Estimated by a model fitted to DFT

When the hydrogen–phosphorus complex (H_i–P_Ga) in GaN is calculated with ML-predicted DFT-HSE06, the pair binding energy ((P_Ga–H_i) (q = +3) from P_Ga (q = +2) + H_i (q = +1), positive = bound) is -0.66 eV.

We ran ML-DFT-r2SCAN on vacancy-assisted diffusion of substitutional carbon on oxygen sites in zircon-type ZrSiO4 (q = -2) and found that its migration barrier is 3.85 eV.

When the titanium–indium complex (Ti_Si–In_Si) in beta-Si3N4 is calculated with estimated DFT-HSE06, the pair binding energy (Fermi level at the conduction band minimum, positive = bound) is -0.99 eV.

When the iron–chlorine complex (Fe_i–Cl_i) in cubic diamond (C) is calculated with ML-predicted DFT-HSE06, the pair binding energy ((Cl_i–Fe_i) (q = -2) from Cl_i (q = -1) + Fe_i (q = -1), positive = bound) is 1.89 eV.

When Be on Mg's site next to C on Mg's site in MgO (space group Fm-3m) is calculated with estimated DFT-HSE06 (remark: shallow levels aren't counted), the trap depth Ec − Et (2-/-) is 0.94 eV.

When Ag on C's site next to interstitial Li in 4H-SiC (space group P63mc) is calculated with surrogate DFT-HSE06, the pair binding energy (Fermi level in the middle of the gap, positive = bound) is 1.54 eV.

We ran ML-estimated DFT-HSE06 on the gallium–copper complex (Ga_Hf–Cu_Zr) in monoclinic HfZrO4 (space group Pc, No. 7) (long-range-ordered alloy) and found that its pair binding energy ((Cu_Zr–Ga_Hf) (q = -4) from Cu_Zr (q = -3) + Ga_Hf (q = -1), positive = bound) is -0.08 eV.

We ran ML-predicted DFT-HSE06 on a vacancy of O next to a vacancy of Si in HfSiO4 (space group I41/amd) and found that its pair binding energy ((V_O–V_Si) (q = +2) from V_O (q = +2) + V_Si (q = 0), positive = bound) is 3.13 eV.

When vacancy-assisted diffusion of substitutional iodine on tungsten sites in W is calculated with estimated DFT-r2SCAN, the migration barrier is 2.2 eV.

We ran ML-predicted DFT-r2SCAN on arsenic hopping between interstitial positions in ZnSe (q = +1) and found that its migration barrier is 0.56 eV.

We ran surrogate DFT-HSE06 on the hydrogen–beryllium complex (H_i–Be_Hf) in baddeleyite-type HfO2 and found that its pair binding energy (Fermi level at the conduction band minimum, positive = bound) is 0.02 eV.

When the zinc–selenium complex (Zn_Al–Se_O) in theta-Al2O3 (space group C2/m, No. 12) is calculated with ML-DFT-HSE06 (remark: shallow levels aren't counted), the trap level Et − Ev (3+/4+) is 0.07 eV.

When a vanadium interstitial adjacent to substitutional lanthanum on the zirconium site in monoclinic ZrO2 (space group P2_1/c, No. 14) is calculated with ML-DFT-HSE06 (remark: shallow levels aren't counted), the trap level Et − Ev (-/0) is 4.23 eV.

When S migration by the vacancy mechanism in NiSi2 (space group Fm-3m) (fluorite-type, on Si's site, paired with a vacancy of Si) is calculated with ML-predicted DFT-r2SCAN, the migration barrier is 1.49 eV.

When the zirconium–aluminum complex (Zr_Zn–Al_In) in monoclinic InGaZnO4 (space group P2/m, No. 10) (long-range-ordered alloy) is calculated with ML-estimated DFT-HSE06, the pair binding energy ((Al_In–Zr_Zn) (q = +2) from Al_In (q = 0) + Zr_Zn (q = +2), positive = bound) is 0.12 eV.

When the nitrogen–vacancy complex (N_i–V_Sb) in GaSb is calculated with surrogate DFT-HSE06, the pair binding energy (Fermi level in the middle of the gap, positive = bound) is 1.92 eV.

We ran estimated DFT-r2SCAN on vacancy-assisted diffusion of substitutional phosphorus on oxygen sites in hexagonal La2O3 (q = +1) and found that its migration barrier is 1.51 eV.

We ran surrogate DFT-HSE06 on the nitrogen–chlorine complex (N_i–Cl_O) in monoclinic Ga2O3 and found that its pair binding energy (neutral pair from neutral constituents, positive = bound) is 1.87 eV.

We ran surrogate DFT-HSE06 on a vanadium interstitial adjacent to a vanadium interstitial in Si and found that its pair binding energy ((vanadium_i–vanadium_i) (q = +2) from vanadium_i (q = +1) + vanadium_i (q = +1), positive = bound) is 0.7 eV.

We ran estimated DFT-HSE06 on the tin–carbon complex (Sn_Ca–C_Ca) in fluorite CaF2 and found that its pair binding energy ((C_Ca–Sn_Ca) (q = 0) from C_Ca (q = 0) + Sn_Ca (q = 0), positive = bound) is 1.93 eV.

When the sodium–arsenic complex (Na_i–As_O) in quartz (SiO2) (space group P3_221, No. 154) is calculated with ML-predicted DFT-HSE06, the pair binding energy (Fermi level at the valence band maximum, positive = bound) is -1.25 eV.

When the fluorine–rhenium complex (F_i–Re_Ge) in zinc-blende SiGe (long-range-ordered alloy) is calculated with ML-DFT-HSE06 (remark: shallow levels aren't counted), the trap level Et − Ev (+/2+) is 0.26 eV.

When Ca on Ga's site next to Ta on In's site in CuAu-I ordered InGaAs2 (space group P-4m2) (an ordered alloy) is calculated with ML-DFT-HSE06 (remark: shallow levels aren't counted), the trap level Et − Ev (0/+) is 0.62 eV.

When the hydrogen–chlorine complex (H_i–Cl_N) in hexagonal BN is calculated with estimated DFT-HSE06 (remark: shallow levels aren't counted), the trap level Et − Ev (+/3+) is 0.27 eV.

We ran ML-estimated DFT-HSE06 on the chlorine–hafnium complex (Cl_i–Hf_Sn) in α-SnO and found that its pair binding energy ((Hf_Sn–Cl_i) (q = +1) from Hf_Sn (q = 0) + Cl_i (q = +1), positive = bound) is 0.44 eV.

We ran ML-predicted DFT-HSE06 on the vacancy–rhenium complex (V_Cd–Re_Cd) in CdTe and found that its pair binding energy (Fermi level at the valence band maximum, positive = bound) is 0.16 eV.

When Te on O's site next to interstitial F in rutile SnO2 (space group P42/mnm) is calculated with ML-DFT-HSE06, the pair binding energy (neutral pair from neutral constituents, positive = bound) is 1.17 eV.

When the lithium–silver complex (Li_i–Ag_Al) in AlN is calculated with ML-estimated DFT-HSE06, the pair binding energy ((Ag_Al–Li_i) (q = -1) from Ag_Al (q = -2) + Li_i (q = +1), positive = bound) is 1.69 eV.

We ran ML-predicted DFT-r2SCAN on vanadium migration by the interstitial mechanism in Sc2O3 (space group Ia-3) (bixbyite, charge +5) and found that its migration barrier is 1.99 eV.

We ran ML-DFT-HSE06 on the boron–silver complex (B_In–Ag_In) in InP (remark: shallow levels aren't counted) and found that its trap level Et − Ev (2-/-) is 0.62 eV.

When C on S's site next to interstitial Li in 2H-WS2 (space group P63/mmc) is calculated with ML-DFT-HSE06, the pair binding energy (Fermi level at the conduction band minimum, positive = bound) is 1.84 eV.

We ran ML-estimated DFT-HSE06 on the sulfur–aluminum complex (S_O–Al_In) in bixbyite In2O3 (remark: shallow levels aren't counted) and found that its trap level Et − Ev (2+/4+) is 1.01 eV.